Rough figures, taken from calculations and perturbed at random

sapphire (aluminium oxide), complex formed by oxygen-site fluorine and aluminum-site hafnium (FO–HfAl) by approximate HSE06 -> binding energy of the complex for (F_O–Hf_Al)× formed from F_O• + Hf_Al′ (energy cost of separating the pair) 1.05 eV